monoclinic Ga5Pd2Sc4 [P2/m]
functional: ML-DFT (r2SCAN)
plasma energy ħω_p: 4.07 eV

monoclinic SnCoCaO4 [P2_1], temperature: 300 K
functional: ML-r²SCAN+U
lattice thermal conductivity κ_pure of isotopically pure material: 5.1 W/mK